ML estimates for materials that may not exist:

crystal & symmetry & system & method & valence band maximum below the vacuum level [eV] \\
\hline
In2SiTe & I-42d & (110) surface & ML-r²SCAN+rVV10 & 4.99 \\
perovskite manganese titanate(102) surface & - & - & ML-r²SCAN+U & 5.61 \\